Estimated by a model fitted to DFT

[estimated DFT-HSE06] 3C-SiC [F-43m], Li on Si's site next to interstitial Fe (remark: shallow levels aren't counted): (2+/1+) charge transition level above the VBM = 0.18 eV
[surrogate DFT-HSE06] α-quartz germanium dioxide [P3121], Nb substituting for Ge adjacent to Y substituting for Ge (remark: shallow levels aren't counted): (2+/1+) charge transition level below the CBM = 4.77 eV
[estimated DFT-HSE06] baddeleyite (zirconia), C substituting for O adjacent to W substituting for Zr: binding energy (positive means attraction) for C_O^2- + W_Zr^0 -> (C_O-W_Zr)^2- = 0.54 eV
[ML-DFT-HSE06] ferroelectric orthorhombic hafnium oxide, As substituting for O adjacent to a Hf vacancy defect (remark: shallow levels aren't counted): (3+/1+) charge transition level above the VBM = 2.49 eV
[ML-DFT-HSE06] diamond cubic silicon [Fd-3m], B at a substitutional site adjacent to Mo at a substitutional site: binding energy (positive means attraction) for B_Si^1- + Mo_Si^1+ -> (B_Si-Mo_Si)^0 = 0.52 eV
[ML-estimated DFT-HSE06] β-gallium oxide, Br interstitial migration, +3 charge state: migration barrier = 0.74 eV
[ML-DFT-r2SCAN] SnO2 [P42/mnm], Si migration by the interstitial mechanism, rutile, charge 0: migration barrier = 0.82 eV
[surrogate DFT-HSE06] wurtzite AlN [P63mc], Mg on Al's site next to Sn on Al's site (remark: shallow levels aren't counted): (0/2-) charge transition level above the VBM = 4.96 eV
[surrogate DFT-HSE06] diamond-cubic germanium [Fd-3m], Ag at a substitutional site adjacent to a Ge self-interstitial: binding energy (positive means attraction) for neutral pair from neutral constituents = 2.36 eV
[ML-predicted DFT-HSE06] alpha-quartz silica, H interstitial defect adjacent to a N interstitial defect: binding energy (positive means attraction) for H_i^1+ + N_i^1+ -> (H_i-N_i)^2+ = -0.86 eV
[ML-predicted DFT-HSE06] wurtzite gallium nitride, Ti substituting for Ga adjacent to a H interstitial defect: binding energy (positive means attraction) for Ti_Ga^1+ + H_i^1- -> (Ti_Ga-H_i)^0 = 1.3 eV
[ML-DFT-HSE06] cubic diamond (carbon), Ni interstitial defect adjacent to a Ni interstitial defect: binding energy (positive means attraction) for Ni_i^1+ + Ni_i^1+ -> (Ni_i-Ni_i)^2+ = -0.69 eV
[ML-predicted DFT-HSE06] ordered Hf0.5Zr0.5O2 [Pc], La substituting for Zr adjacent to W substituting for Zr, atomically ordered alloy: binding energy (positive means attraction) for La_Zr^0 + W_Zr^2+ -> (La_Zr-W_Zr)^2+ = 0.27 eV